Ag2Ga4Al3 (P-1) by ML-r2SCAN meta-GGA => formation energy 0.08 eV atom⁻¹
Ga$_{2}$Se$_{3}$(010) covered by Si(110) by ML-r²SCAN+rVV10 with HSE06 band edges => valence band step from the substrate to the film 0.85 eV
rhombohedral magnesium metastannate (MgSnO$_{3}$) (#148), antisite Sn on the Mg sublattice ($\mathrm{Sn_{Mg}}$) by ML-r²SCAN with HSE06 band edges (remark: further charges may be stable) => trap level E$_{t}$ − E$_{v}$ (−/0) 4.58 eV
cubic iridium (Ir) (#225), dilute Co solute by ML-r2SCAN meta-GGA => enthalpy of solution from the pure element 0.12 eV
(010)-oriented orthorhombic Al$_{4}$GeO$_{8}$ surface (#29) by ML-r2SCAN meta-GGA => ionization potential 7.76 eV
triclinic CdH$_{2}$P$_{2}$O$_{7}$ (#1) by ML-HSE06 hybrid DFT => estimated band-gap energy 6.31 eV
rhombohedral Pa$_{7}$MnAl$_{7}$Br$_{58}$ (#148) by ML-r2SCAN meta-GGA => conduction-band effective mass 44 m_0
tetragonal TiScVO$_{4}$ (#113) by ML-r²SCAN+U => shear modulus G 78 GPa
monoclinic K$_{2}$Li$_{2}$ThSe$_{4}$ (#12) by ML-r²SCAN+rVV10 => estimated band-gap energy 2.49 eV
cubic lead(II) telluride (PbTe) (#225), Tl atom occupying a Pb lattice site ($\mathrm{Tl_{Pb}}$), Δμ at the growth limit of lowest defect ΔH$_{f}$ by ML-r²SCAN+rVV10 with HSE06 band edges (remark: further charges may be stable) => E$_{form}$ (E$_{F}$ at midgap) -0.12 eV
(102)-oriented tetragonal B$_{22}$P$_{3}$Se$_{4}$ surface (#123) by ML-RPBE => ΔE$_{ads}$(OH) at the RPBE level -0.91 eV
tetragonal Ra$_{2}$SiO$_{4}$ (#139) by ML-r²SCAN0 (remark: without LO-TO splitting) => highest Γ-point phonon frequency 614 cm⁻¹
tetragonal Ir$_{2}$GaB$_{2}$ (#139) by ML-r2SCAN meta-GGA => compression modulus 244 GPa
P21/c Co2Al9(001) on I-42d ZnSnAs2(100) by ML-r²SCAN+rVV10 (remark: this method failed a lab check) => work of separation 1.82 J m-2
amorphous B69Ni31 by ML-r2SCAN meta-GGA (remark: a learned potential made the glass) => ρ 6.00 g cm⁻³
orthorhombic Ca$_{3}$YS$_{7}$ (#44) by ML-r²SCAN+rVV10 => formation energy -1.84 eV atom⁻¹
CdSe–In$_{0.8125}$Al$_{0.1875}$As$_{0.875}$P$_{0.125}$ heterointerface (substrate: GaSb(001)) by ML-HSE06 with spin–orbit coupling (remark: this method failed a lab check) => conduction band step from the first layer to the second layer 0.02 eV
LaPdPtAl5 (Imm2) by ML-r2SCAN meta-GGA => compression modulus 105 GPa
orthorhombic In$_{2}$AlN$_{3}$ (#44) by ML-r2SCAN meta-GGA => formation energy -0.55 eV atom⁻¹
Mg5Al3In2Co5Se20 (P-1) by ML-r²SCAN+rVV10 => effective mass of a hole (m*$_{h}$) 2.93 m_0
ScNiSb(110) covered by CaO$_{2}$(001) by ML-r²SCAN+rVV10 with HSE06 band edges => valence band step from the substrate to the film -2.05 eV
monoclinic Ni$_{3}$Zn$_{2}$B (#12) by ML-r2SCAN meta-GGA => plasma energy 4.40 eV
YCl$_{3}$ bilayer (space group No. 12) by ML-r²SCAN+rVV10 (remark: this method failed a lab check) => work of separation 0.149 J m-2
InP3 on InGaP2(001) by ML-r2SCAN meta-GGA => interfacial energy σ 0.74 J m-2
triclinic NpHo$_{2}$MgO$_{6}$ (#2) by ML-r²SCAN+U (remark: without LO-TO splitting) => highest Γ-point phonon frequency 640 cm⁻¹
monoclinic La$_{2}$Zn$_{2}$Al (#15) by ML-r2SCAN meta-GGA => plasma energy 2.51 eV
Y3IrO (Cmcm) by ML-r2SCAN meta-GGA => compression modulus 99 GPa
Y$_{2}$O$_{3}$(110) (bixbyite type)/In(101) interface by ML-r²SCAN+rVV10 (remark: this method failed a lab check) => work of separation 0.88 J m-2
Ni(100)/monolayer SnSe contact by ML-r²SCAN+rVV10 => unrelaxed work of separation W$_{sep}$ 2.90 J m-2
NaNbO$_{3}$–LaGa$_{x}$Sc$_{1-x}$O$_{3}$ (x = 0.5) heterointerface (substrate: KSbO$_{3}$(001)) by an ML model of a dielectric-dependent hybrid with spin–orbit coupling (remark: this method failed a lab check) => valence band step from the second layer to the first layer 0.10 eV
monoclinic yttrium orthoniobate (YNbO$_{4}$) (#13) by ML-r²SCAN+D4 => estimated band-gap energy 3.89 eV
film of orthorhombic PtGeSe(010) on rhombohedral BaSnF6(11-20) by ML-r²SCAN+rVV10 (remark: this method failed a lab check) => work of separation 0.29 J m-2